Estimates from a network trained on simulations for known or invented materials (not simulated directly).

compound & space group & system & functional & remark & result \\
\hline
LiBr (110)/FeBO$_3$ (0001) stack & - & - & ML-r2SCAN+rVV10 with HSE06 band edges & - & valence band step from FeBO$_3$ to LiBr 1.60 eV \\
Al$_6$Pd$_8$Pt$_3$La$_2$ & R$\bar{3}$m & - & ML-r2SCAN meta-GGA & - & intrinsic resistivity at 300 K 24.1 μΩ-cm \\
Al$_{0.0625}$Ga$_{0.9375}$As$_{0.4375}$P$_{0.5625}$/Al$_{0.9375}$Ga$_{0.0625}$As$_{0.5}$P$_{0.5}$ interface on a (001) GaSb substrate & - & - & ML-HSE06 + SOC & this method failed a lab check & conduction band step from Al$_{0.0625}$Ga$_{0.9375}$As$_{0.4375}$P$_{0.5625}$ to Al$_{0.9375}$Ga$_{0.0625}$As$_{0.5}$P$_{0.5}$ 0.12 eV \\
Cr$_3$Sr$_{10}$Te$_3$O$_{24}$F$_2$ & P2$_1$ & - & ML-r2SCAN+U & - & hole effective mass 34 m0 \\
In$_4$CdAs$_4$Se & P4$_2$/mcm & In–Cd antisite pair, charge: 0 & ML-r2SCAN meta-GGA & - & total energy change on exchanging the positions of two nearby atoms 0.15 eV \\
AlInSr$_2$O$_5$ & Cmc2$_1$ & - & ML-r2SCAN meta-GGA & - & shear modulus μ 53 GPa \\
AgInS$_2$ (101)/BP (110) stack & - & - & ML-r2SCAN+rVV10 with HSE06 band edges & - & valence band step from BP to AgInS$_2$ -0.38 eV \\
YGa0.75Lu0.25O3/KTa0.25Nb0.75O3 on SrTiO3(001) & - & - & an ML model of a dielectric-dependent hybrid + SOC & this method failed a lab check & valence band step from KTa$_{0.25}$Nb$_{0.75}$O$_3$ to YGa$_{0.75}$Lu$_{0.25}$O$_3$ 0.04 eV \\
Al$_3$LaTe$_6$ & Cc & - & ML-r2SCAN+rVV10 & - & predicted energy band gap 1.68 eV \\
cobalt triphosphide & Im$\bar{3}$ & C on the P site & ML-HSE06 hybrid DFT & further charges may be stable & trap level E$_t$ − E$_v$ (−1/0) 0.00 eV \\
Ti3MnC4 & P63/mmc & (10-12) surface & ML-r2SCAN meta-GGA & - & workfunction 3.93 eV \\
YPt$_3$ (111)/InP (100) interface & - & - & ML-r2SCAN+rVV10 & this method failed a lab check & work of separation (WoS) 2.63 J/m^2 \\